Rough figures, taken from calculations and perturbed at random.

Approximate hybrid DFT (HSE06) top of the highest hop in which the guest moves for migration of the C_O–v_O pair in β-Ga₂O₃ (C2/m, charge state 0): 1.74 eV.
Question: For a substitutional manganese impurity at the gallium site next to a substitutional aluminum impurity at the gallium site in wurtzite GaN (P6₃mc), what is the binding energy (positive if they attract) (between neutral defects) in approximate hybrid DFT (HSE06)? Answer: about -0.19 eV.
The entry for the Ta host with In solute at T = 450 K records the approximate DFT (r2SCAN) segregation energy at the deepest site as about -0.11 eV.
Question: For a vertical Mo₀.₂₅W₀.₇₅S₂/SiH heterostructure of monolayers (remark: this method failed a lab check: barrier for holes), what is the hole barrier from the lower sheet into the upper in approximate r²SCAN+rVV10 with HSE06 band edges? Answer: 0.67 eV.
Approximate hybrid DFT (HSE06) puts the binding energy (positive if they attract) (between neutral defects) for a substitutional zinc impurity at the copper site next to a substitutional sodium impurity at the copper site in cuprite (Cu₂O) at 0.29 eV.
Next is a missing beryllium atom next to a substitutional boron impurity at the beryllium site in wurtzite BeO (P6₃mc), where approximate PBE0 puts the transition level above valence band (-1/-3) at 8.22 eV.
Result for trigonal AlPO₄(101̄0) on monoclinic YTaO₄(001), approximate r²SCAN+rVV10 with HSE06 band edges level, conduction offset (film less substrate): 0.69 eV.
In this work, the work of separation for CuZn(110) on ZrN(001) (rock salt structure) at the approximate r²SCAN+rVV10 level is 2.26 J/m².
Approximate DFT (r2SCAN) | crystalline Ta₃W/amorphous HfSiO₄, with 2 O/nm² at the interface (remark: a learned potential made the glass) | unrelaxed work of separation | 2.1 J/m²
According to approximate hybrid DFT (HSE06), the transition level below conduction band (+3/+2) for a missing oxygen atom next to a substitutional nitrogen impurity at the oxygen site in β-Ga₂O₃ (C2/m) equals about 3.37 eV.
